{"compound": "TaNi₃/InAs(110) metal-semiconductor junction", "method": "ML-r2SCAN with HSE06 band edges", "remark": "this method failed a lab check", "n-type Schottky barrier [eV]": -0.5}
{"compound": "Be5Au on GaN(10-10)", "method": "ML-r2SCAN with HSE06 band edges", "remark": "this method failed a lab check", "n-type Schottky barrier [eV]": 0.7}
{"compound": "HfGa₂/β-Ga₂O₃(100) metal-semiconductor junction", "method": "ML-r2SCAN with HSE06 band edges", "remark": "this method failed a lab check", "n-type Schottky barrier [eV]": 0.1}
{"compound": "Cu2As on AlN(0001)", "method": "ML-r2SCAN with HSE06 band edges", "remark": "this method failed a lab check", "n-type Schottky barrier [eV]": 2.2}